Surrogate-model predictions

Compound	Functional	Remark	Ideal work of separation [J m⁻²]
Immm Nb3B4(001) on Fm-3m BaF2(111)	ML-predicted r²SCAN+rVV10	this method failed a lab check: work of separation	0.79
hexagonal Pd₂Ge(101̄0) on top of titanium disilicide (010) (Fddd)	ML-predicted r²SCAN+rVV10	-	3.04
fcc gold(111) on top of cubic iridium(110)	ML-predicted r²SCAN+rVV10	-	3.28
cubic zirconium dodecaboride (100) on top of cubic ZrMo₂(110)	ML-predicted r²SCAN+rVV10	-	5.09
R-3m RbLuSe2(0001) on P-3m1 SrZn2P2(0001)	ML-predicted r²SCAN+rVV10	-	0.33
cubic HfRu(100) on top of X₁-La₂SiO₅(100)	ML-predicted r²SCAN+rVV10	this method failed a lab check: work of separation	1.91
cubic Ta₃Al₂C(100) on top of C15 ScNi₂(110)	ML-predicted r²SCAN+rVV10	-	4.44
thallium(0001) bonded to carbon(0001) (graphite type)	ML-predicted r²SCAN+rVV10	this method failed its lab check	0.41
cubic LaPd₃(110) on top of tetragonal platinum(II) sulfide (101)	ML-predicted r²SCAN+rVV10	this method failed a lab check: work of separation	2.36
cubic TbHg(110) on top of pyrochlore lutetium stannate (110)	ML-predicted r²SCAN+rVV10	this method failed a lab check: work of separation	2.7
orthorhombic Pd₂B(101) on top of hexagonal perovskite Ba₅Ta₄O₁₅(0001)	ML-predicted r²SCAN+rVV10	this method failed a lab check: work of separation	0.82
tetragonal Ti₅Se₄(110) on top of fcc aluminum(100)	ML-predicted r²SCAN+rVV10	-	1.16
cubic TiW(110) [bcc (110)] on top of hexagonal Ti₂AlC(0001)	ML-predicted r²SCAN+rVV10	-	4.49
orthorhombic scandium monosilicide (001) on top of orthorhombic nickel monosilicide (001)	ML-predicted r²SCAN+rVV10	-	2.85
Fm-3m YB12(111) on Fm-3m ZrB12(111)	ML-predicted r²SCAN+rVV10	-	5.63
Fm-3m ZrC(100) on Immm K2PtS2(001)	ML-predicted r²SCAN+rVV10	this method failed a lab check: work of separation	0.36